Estimates from a network trained on simulations for materials that may not exist:

formula & space group & system & method & remark & result \\
\hline
TaCr$_{2}$/InGaAs$_{2}$(001) interface & - & - & ML-r2SCAN with HSE06 band edges & this method failed a lab check & φ$_{Bn}$ -0.01 eV \\
Pr3SbSe3 & R3c & Si on Sb's site, in the growth that favours it most & ML-r2SCAN+rVV10 with HSE06 band edges & further charges may be stable & energy of defect formation with the Fermi level at the gap centre 0.59 eV \\
orthorhombic ThVB$_{2}$ & Pnma & - & ML-r2SCAN meta-GGA & - & predicted energy band gap 0.00 eV \\
orthorhombic Ti$_{2}$Ge$_{3}$Pb$_{3}$O$_{16}$ & Immm & temperature: 300 & ML-r2SCAN meta-GGA & - & κ$_{L}$ (avg., isotopically pure, 300 K, r2SCAN-BTE) 7.5 W/m·K \\
orthorhombic NiCoIr$_{2}$O$_{6}$ & Pmn2$_{1}$ & - & ML-r2SCAN meta-GGA & - & bulk modulus 221 GPa \\
tetragonal HfZr$_{6}$Pd & P4/mmm & - & ML-r2SCAN meta-GGA & - & heat of formation -0.11 eV per atom \\
cubic Co$_{2}$MnSi(110)/trigonal SrGeTeO$_{6}$(11$\bar{2}$2) Schottky contact & - & - & ML-r2SCAN+rVV10 with HSE06 band edges & this method failed a lab check & φ$_{Bn}$ 1.15 eV \\
monoclinic Ba$_{2}$Be$_{5}$Ga & C2/m & - & ML-r2SCAN meta-GGA & - & free-carrier plasma frequency 2.87 eV \\
Ni$_{5}$Ga$_{3}$/AlSb(001) interface & - & - & ML-r2SCAN with HSE06 band edges & this method failed a lab check & φ$_{Bn}$ 0.97 eV \\
monoclinic C$_{5}$H$_{6}$CoO$_{4}$ & P2/c & (010) face & ML-r2SCAN meta-GGA & - & surface energy γ 0.19 J m-2 \\
monoclinic V$_{2}$O$_{3}$(SeO$_{3}$)$_{2}$ & P2$_{1}$/c & Cl incorporated on the O sublattice, in the growth that favours it most & ML-r2SCAN+rVV10 with HSE06 band edges & further charges may be stable & energy of defect formation with the Fermi level at the gap centre 0.73 eV \\
monoclinic Na$_{2}$LaSbTe$_{4}$ & P2/m & - & ML-r2SCAN+rVV10 & - & average electron effective mass 0.29 m_e \\
GaAl3N4 & Pm & - & ML-r2SCAN meta-GGA & - & static k value 8.5 \\
Be31CoO32 & Fmm2 & (131) surface & ML-r2SCAN meta-GGA & - & ionisation energy 4.89 eV \\
β-Al$_{1.25}$Ga$_{0.75}$O$_{3}$/β-Ga$_{2}$O$_{3}$ heterojunction, pseudomorphic on β-Ga$_{2}$O$_{3}$($\bar{2}$01) & - & - & an ML model of a dielectric-dependent hybrid with spin–orbit coupling & this method failed a lab check & conduction-band edge of β-Ga$_{2}$O$_{3}$ above that of β-Al$_{1.25}$Ga$_{0.75}$O$_{3}$ -1.04 eV \\
Ca3Cr2TiO9 & C2/c & - & ML-r2SCAN+U & - & heat of formation -2.92 eV per atom \\
hexagonal Pt$_{2}$CuZn$_{6}$ & P6$_{3}$/mmc & - & ML-r2SCAN meta-GGA & - & heat of formation -0.33 eV per atom \\
monoclinic CsK$_{2}$V$_{3}$H$_{6}$O$_{12}$ & P2$_{1}$ & - & ML-r2SCAN+U & without LO-TO splitting & highest phonon wavenumber at q = 0 (without LO–TO splitting) 3470 cm-1 \\
Sb in Ti at 600 K & - & - & ML-r2SCAN meta-GGA & - & free energy of grain boundary segregation -0.31 eV \\
tetragonal SrMg$_{3}$GeN$_{4}$ & I4$_{1}$/a & - & ML-r2SCAN meta-GGA & - & average electron effective mass 0.28 m_e \\
MgO$_{0.84}$N$_{0.1}$ glass & - & - & ML-r2SCAN+rVV10 & a learned potential made the glass & density ρ 2.84 g/cm^3 \\
rhombohedral V$_{2}$Mn$_{3}$As$_{2}$ & R3m & - & ML-r2SCAN meta-GGA & - & predicted energy band gap 0.00 eV \\
cubic LiPtS & F$\bar{4}$3m & - & ML-r2SCAN meta-GGA & - & G 21.5 GPa \\
Nb$_{2}$O$_{5}$-P$_{2}$O$_{5}$-SrO glass (molar ratio 59.1:22.7:18.2) & - & - & ML-r2SCAN+rVV10 & a learned potential made the glass & density ρ 3.87 g/cm^3 \\
triclinic C$_{18}$H$_{14}$N$_{4}$O$_{2}$S & P$\bar{1}$ & - & ML-HSE06 hybrid DFT & - & predicted energy band gap 3.14 eV \\
cubic Au & Fm$\bar{3}$m & dilute Al solute & ML-r2SCAN meta-GGA & - & solution energy E$_{sol}$ (elemental solute reference) -0.82 eV \\
rhombohedral KNdS$_{2}$ & R$\bar{3}$m & - & ML-HSE06 hybrid DFT & - & electronic dielectric constant 4.44 \\
monoclinic K$_{5}$SbO$_{5}$ & C2 & - & ML-HSE06 hybrid DFT & - & electronic dielectric constant 2.63 \\
hexagonal GdYFe$_{2}$O$_{6}$ & P$\bar{6}$2m & - & ML-r2SCAN meta-GGA & - & electronic dielectric constant 5.70 \\
orthorhombic CoTiW$_{2}$S$_{6}$ & Pbcn & - & ML-r2SCAN meta-GGA & - & G 65 GPa \\
monoclinic CaLaGa$_{3}$S$_{7}$ & P2$_{1}$ & N incorporated on the S sublattice & ML-DD-RSH-CAM & further charges may be stable & charge-state transition level (−/0) referenced to the VBM 0.80 eV \\
tetragonal ordered Mg$_{0.25}$Zn$_{0.75}$Se & I$\bar{4}$2m & - & ML-r2SCAN+rVV10 & - & predicted energy band gap 2.16 eV \\